Surrogate-model predictions

FePt(001) on a RuS2(100) substrate by surrogate r2SCAN+rVV10 (remark: this method failed a lab check: work of separation) → W_sep 2.68 J/m2
Au(111)/Li3PO4(010) by surrogate r2SCAN+rVV10 (remark: this method failed a lab check: a work of adhesion's change between two substrates) → W_sep 0.55 J/m2
TiSi2(111) (Fddd) on a Ni2Si(101) substrate by surrogate r2SCAN+rVV10 → W_sep 3.4 J/m2
Ag(111) on a CuGaSe2(103) substrate by surrogate r2SCAN+rVV10 (remark: this method failed a lab check: work of separation) → W_sep 1.08 J/m2
P42/mnm TaO2(101) on Pnma CaTiO3(001) by surrogate r2SCAN+rVV10 (remark: this method failed a lab check: work of separation) → W_sep 1.55 J/m2
cubic CdSe(110) on a cubic C(100) substrate by surrogate r2SCAN+rVV10 → W_sep 2.01 J/m2
Pd3Te2(110) on a Bi4O7(010) substrate by surrogate r2SCAN+rVV10 (remark: this method failed a lab check: work of separation) → W_sep 0.98 J/m2
Ta4AlC3(0001) on a Nb(111) substrate by surrogate r2SCAN+rVV10 → W_sep 4.12 J/m2
K(110) on a SiGe(110) substrate by surrogate r2SCAN+rVV10 (remark: this method failed a lab check: work of separation) → W_sep 1.1 J/m2
P-4m2 InGaSb2(100) [zincblende (110)] on Fm-3m Ar(111) by surrogate r2SCAN+rVV10 → W_sep 0.13 J/m2
Mo5Ge3(101) on a Ca2SnO4(010) substrate by surrogate r2SCAN+rVV10 (remark: this method failed a lab check: work of separation) → W_sep 2.34 J/m2
Ta2B(101) on a CuAl2(101) substrate by surrogate r2SCAN+rVV10 → W_sep 4.66 J/m2
LaVO4(010) on a MgAl2Se4(0001) substrate by surrogate r2SCAN+rVV10 → W_sep 0.23 J/m2
LiTl(111) on a TaO2(100) substrate by surrogate r2SCAN+rVV10 → W_sep 1.01 J/m2
PdCu3(110) on a FeAl6(100) substrate by surrogate r2SCAN+rVV10 → W_sep 3.98 J/m2
Sr3SnO(100) on a Nb3Au(110) substrate by surrogate r2SCAN+rVV10 → W_sep 2.09 J/m2